# ML estimates for possibly hypothetical materials (not first-principles results)

[ML-DFT-r2SCAN] hexagonal Ag3As2O6 (P6_3/mcm): bulk elastic modulus = 113 GPa
[ML-r2SCAN+U and HSE06] monoclinic Rb3FeO3 (Cm): low-frequency dielectric constant = 9.2
[ML-DFT-r2SCAN] HfTi3Te4 (R-3m), neutral Te vacancy, Te-rich: E_f = 3.31 eV
[ML-DFT-r2SCAN] RbSr4Nb3GeF26 (Cc): formation energy per atom = -3.63 eV per atom
[ML-r2SCAN+rVV10 with HSE06 band edges] ML HfS2 contacted by Ru(0001) (remark: this method failed a lab check): Schottky barrier to the conduction band = 0.41 eV
[ML-r2SCAN+rVV10] Co80Ge11Te9 glass (remark: a learned potential made the glass): density ρ = 8.55 g/cm^3
[ML-DFT-r2SCAN] hexagonal Ca2RhGa3(10-10) surface (P6_3/mmc): surface energy per unit area = 0.91 J/m2
[ML-DFT-r2SCAN] orthorhombic FeSiB (Cmcm), neutral V_Fe defect, Fe-rich chemical potentials: E_f = 1.40 eV
[ML-DFT-r2SCAN] monoclinic BaLaCrTiO6 (Pc) (remark: without LO-TO splitting): ω_max(Γ) = 753 cm⁻¹
[ML-r2SCAN with HSE06 band edges] Si(110) with a Nb3Ga overlayer, with segregated Mg (remark: this method failed a lab check): Schottky barrier to the conduction band = 0.32 eV
[ML-DFT-PBEsol] LaCu6 (Pnma): bulk elastic modulus = 116 GPa
[ML-HSE06+D3] orthorhombic P4S3 (Pnma): estimated band gap E_g = 3.27 eV
[ML-r2SCAN with HSE06's shift] 73.7ZrO2·21.1TiO2·5.3Ta2O5 glass (remark: a learned potential made the glass; this method failed a lab check): estimated Tauc gap energy E_T = 4.44 eV
[ML-DFT-r2SCAN] SrIr4Te2 (P321), (0001) surface: ΔE_O* (r2SCAN) = 0.17 eV
[ML-r2SCAN+rVV10] orthorhombic La2CoGaO6 (Pmma), neutral V_O defect, O-rich chemical potentials: E_f = 3.85 eV
[ML-DFT-r2SCAN] orthorhombic CsKGa2As2O7 (Imm2): electron effective mass m* = 1.24 m_e
[ML-r2SCAN+rVV10] 65ZnO·24GeO2·11ZrO2 glass (remark: a learned potential made the glass): density ρ = 5.24 g/cm^3
[ML-DFT-r2SCAN] crystalline AuTc in contact with ZrO2, with 2 O/nm² at the interface (remark: a learned potential made the glass; this method failed a lab check): effective metal work function = 4.78 eV
[ML-DFT-r2SCAN] Pb3La in contact with Al2O3 (remark: a learned potential made the glass): work per unit area to separate the interface without relaxation = 1.19 J/m2
[ML-r2SCAN+rVV10] tetragonal RbKHgBr4 (I4_1/acd): electron effective mass m* = 0.49 m_e
[ML-r2SCAN+U and HSE06] tetragonal Ca2NiF6 (I4/mmm): electronic dielectric constant = 2.24
[ML-DFT-r2SCAN] KH7C3O3 (C2/m), neutral O vacancy, O-rich: E_f = 3.65 eV
[ML-DFT-r2SCAN] V3Rh4Pd2In2Sn (Pmmn), (010) surface: E_vac − E_F = 4.48 eV
[ML-DFT-HSE06] tetragonal Mg2SnSiAs4 (I-4), Cr_Sn defect (remark: further charges may be stable): E(0/−1) - E_VBM = 0.83 eV